Machine-learning estimates, not calculations

[ML-r²SCAN+rVV10] PdCu3 (110) deposited on HfS2 (0001) (remark: this method failed a lab check: work of separation): work of separation = 1.23 J m⁻²
[ML-r²SCAN+rVV10] Pd4S (110) deposited on NiO (100) (remark: this method failed a lab check: work of separation): work of separation = 1.67 J m⁻²
[ML-r²SCAN+rVV10] Sr3SnO (100) deposited on PaAs (100): work of separation = 1.12 J m⁻²
[ML-r²SCAN+rVV10] Fm-3m LaH2(111) on Pm-3m ThRh3(100): work of separation = 3.52 J m⁻²
[ML-r²SCAN+rVV10] Cmcm TiSi2(021) on P6/mmm TaB2(10-11): work of separation = 2.37 J m⁻²
[ML-r²SCAN+rVV10] Ti (10-10) deposited on Ge (110) (remark: this method failed a lab check: work of separation): work of separation = 3.54 J m⁻²
[ML-r²SCAN+rVV10] IrF3 (0001) deposited on Te2O5 (001): work of separation = 0.86 J m⁻²
[ML-r²SCAN+rVV10] V3Sb (110) deposited on MgTe2 (100) (remark: this method failed a lab check: work of separation): work of separation = 3.05 J m⁻²
[ML-r²SCAN+rVV10] Cr3C2 (001) deposited on NbRu (110): work of separation = 5.32 J m⁻²
[ML-r²SCAN+rVV10] AlB2 (0001) deposited on Ca (111): work of separation = 2.67 J m⁻²
[ML-r²SCAN+rVV10] Fd-3m ZrW2(111) on Pm-3m HoHg(110): work of separation = 3.39 J m⁻²
[ML-r²SCAN+rVV10] Cr5B3 (112) deposited on AuSn (0001): work of separation = 3.31 J m⁻²
[ML-r²SCAN+rVV10] Ta2GaC (0001) deposited on HfTe2 (0001): work of separation = 1.45 J m⁻²
[ML-r²SCAN+rVV10] InGaO3 (0001) deposited on rhombohedral InSe (0001): work of separation = 0.27 J m⁻²
[ML-r²SCAN+rVV10] RhSi (100) deposited on YSb (100): work of separation = 1.57 J m⁻²
[ML-r²SCAN+rVV10] MnGa (001) deposited on hexagonal NbN (10-10): work of separation = 3.16 J m⁻²
[ML-r²SCAN+rVV10] Pm-3m ScRh3(100) on I-42m Cu2CdSnS4(001) (remark: this method failed a lab check: work of separation): work of separation = 2.44 J m⁻²
[ML-r²SCAN+rVV10] AgScO2 (0001) deposited on SrWO4 (001): work of separation = 0.67 J m⁻²
[ML-r²SCAN+rVV10] Y2C3 (110) deposited on Pt (111): work of separation = 3.6 J m⁻²
[ML-r²SCAN+rVV10] SnSe2 (0001) deposited on rhombohedral GeTe (11-20): work of separation = 0.32 J m⁻²
[ML-r²SCAN+rVV10] YSi (010) deposited on AlTi4N3 (0001): work of separation = 2.61 J m⁻²
[ML-r²SCAN+rVV10] P63/mmc ZrNi3(0001) on I41/amd NbBO4(110) (remark: this method failed a lab check: work of separation): work of separation = 2.33 J m⁻²
[ML-r²SCAN+rVV10] Fm-3m ErSb(100) on Fm-3m PbSe(100) (remark: this method failed a lab check: work of separation): work of separation = 1.09 J m⁻²
[ML-r²SCAN+rVV10] P3121 BaZnO2(01-12) on Cmce Ba2PdF6(100): work of separation = 1.18 J m⁻²
[ML-r²SCAN+rVV10] hexagonal NbN (10-10) deposited on ScPdSb (100) (remark: this method failed a lab check: work of separation): work of separation = 1.52 J m⁻²
[ML-r²SCAN+rVV10] trigonal Si3N4 (10-10) deposited on Pb2O3 (100): work of separation = 2.24 J m⁻²
[ML-r²SCAN+rVV10] cubic ZnS (100) deposited on SrTiN2 (001): work of separation = 1.29 J m⁻²
[ML-r²SCAN+rVV10] NdCd (100) deposited on LaPb3 (100): work of separation = 1.94 J m⁻²
[ML-r²SCAN+rVV10] Mg (0001) deposited on Ca4As2O (101) (remark: this method failed a lab check: work of separation): work of separation = 0.83 J m⁻²
[ML-r²SCAN+rVV10] Ti6O (0001) deposited on Pt (111): work of separation = 6.44 J m⁻²
[ML-r²SCAN+rVV10] Ni3S2 (10-11) deposited on YB2 (10-10): work of separation = 3.06 J m⁻²
[ML-r²SCAN+rVV10] Cmcm NiB(111) on P4/nmm LaOF(100) (remark: this method failed a lab check: work of separation): work of separation = 1.21 J m⁻²